Estimated by a model fitted to DFT

1. tetragonal SrTiO3 in I4/mcm, 1NN complex of Nb substituting for Sr with the Cl interstitial: ML-estimated HSE06 (remark: shallow levels aren't counted) position of the +1/0 level above the VBM 2.87 eV
2. m-HfO2, Ta substituting for Hf and the W_Hf substitutional defect side by side: ML-estimated HSE06 (remark: shallow levels aren't counted) E(+2/+1) − E_VBM 3.28 eV
3. h-BN in P63/mmc, C on B's site next to interstitial Cu: estimated HSE06 (remark: shallow levels aren't counted) +1/0 level, VBM-referenced 2.83 eV
4. diamond cubic Si in Fd-3m, one B atom in place of a host Si atom adjacent to Ag occupying one Si site: estimated HSE06 (remark: shallow levels aren't counted) energy of the +1/0 transition above the valence band top 0.08 eV
5. orthorhombic Si2N2O, N_O-S_N complex: ML-predicted HSE06 (remark: shallow levels aren't counted) transition level above valence band (+1/0) 1.32 eV
6. monoclinic ZrO2, barium on the zirconium site paired with indium substituting for zirconium: ML-HSE06 (remark: shallow levels aren't counted) transition level above valence band (0/-1) 0.83 eV
7. anatase TiO2, K substituting for Ti next to Mg replacing a Ti atom: ML-estimated HSE06 (remark: shallow levels aren't counted) +1/0 thermodynamic level (from VBM) 1.16 eV
8. zinc-blende CdTe, Sc occupying one Cd site with W substituting for Cd as its nearest neighbour: ML-HSE06 (remark: shallow levels aren't counted) thermodynamic +3/+2 level above the valence band 0.39 eV
9. alpha-quartz SiO2, nearest-neighbor pair of substitutional Ga on the O sublattice and substitutional Ba on the Si sublattice: estimated HSE06 (remark: shallow levels aren't counted) thermodynamic -1/-2 level above the valence band 6.5 eV
10. cubic GaAs, Li-on-Ga substitution as a nearest neighbour of In substituting for Ga: ML-predicted HSE06 (remark: shallow levels aren't counted) -1/-2 level relative to the VBM 0.33 eV
11. 4H-SiC, Al on Si's site next to Mo on C's site: ML-predicted HSE06 (remark: shallow levels aren't counted) transition level above valence band (0/-1) 2.74 eV
12. wurtzite GaN, Ta atom occupying a Ga site paired with a V_Ga vacancy: ML-HSE06 (remark: shallow levels aren't counted) location of ε(+2/+1) above the valence band edge 0.34 eV
13. beta-Si3N4, nearest-neighbour pair of Hf substituting for Si and the S-on-N substitution: ML-predicted HSE06 (remark: shallow levels aren't counted) ε(+1/0) referenced to the valence band edge 3.81 eV
14. InGaZnO4 in P2/m, niobium at a zinc site beside substitutional arsenic on the indium sublattice, an ordered alloy: ML-HSE06 (remark: shallow levels aren't counted) transition level above valence band (+2/+1) 2.7 eV
15. Hf0.5Zr0.5O2 in hafnia's polar orthorhombic form, with Hf and Zr in alternate (001) planes, complex of sodium in place of one hafnium atom and yttrium substituting for hafnium: ML-estimated HSE06 (remark: shallow levels aren't counted) location of ε(+1/0) above the valence band edge 0.6 eV
16. zinc-blende GaP, Be_i-Co_i pair: ML-estimated HSE06 (remark: shallow levels aren't counted) 0/-1 level, VBM-referenced 2.23 eV